Predictions of a model fitted to DFT for real and hypothetical materials (not first-principles results):

Calculations on AgPd6Zn (P4/mmm) with ML-DFT (r2SCAN) (remark: probably metallic, and in good metals electrons carry most of the heat) yield a minimum lattice thermal conductivity of 0.745 W/(m K). Calculations on Li2RhGe (F-43m) with ML-DFT (r2SCAN) yield a reflectance (633 nm) of 61.9 %.